Machine-learning estimates for real and hypothetical materials.

Pm-3n W(100) on P-421m AgYTe2(001) was studied in ML-r²SCAN+rVV10 with HSE06 band edges (remark: this method failed a lab check), where its barrier height ΦBn equals 0.51 eV.
KNiP3O9 [R3] was studied in ML-r²SCAN+rVV10, where its shear modulus G equals 34.7 GPa.
TeF6 [Im-3m] was studied in ML-r²SCAN+rVV10, where its hole effective mass equals 8.9 m0.
Within ML-r²SCAN+rVV10, SrSnTe2 [C2/m] is found to have a Tr(κL)/3 of the isotopically pure material at 300 K (BTE, r2SCAN functional) of 1.42 W m⁻¹ K⁻¹.